Estimated by a model fitted to DFT

4H-SiC, O interstitial immediately neighbouring Ta occupying one Si site; ML-estimated HSE06; binding energy (positive if they attract) (Ta_Si(+1) + O_i(-2) → Ta_Si–O_i(-1)): 1.92 eV
hexagonal La2O3 (P-3m1), Hf_La-Mo_La pair; estimated HSE06; energy gain upon Hf_La(+1) + Mo_La(-1) → Hf_La–Mo_La(0): 0.43 eV
rock-salt MgO, Ga substituting for Mg and one P atom in place of a host O atom side by side; surrogate HSE06; binding energy (positive if they attract) (between neutral defects): 4.46 eV
HfZrO4 (Pc), nearest-neighbour configuration of a single Re atom replacing Hf and the V_Zr defect, an ordered alloy; ML-HSE06; fixed-charge binding energy (q = -3): 0.93 eV